Estimates for ideal, clean interfaces

Within ML-r2SCAN+rVV10, P6/mmm ThNi2(10-11) on Cmcm ZrTe5(010) is found to have a work of separation W_sep of 1.4 J/m².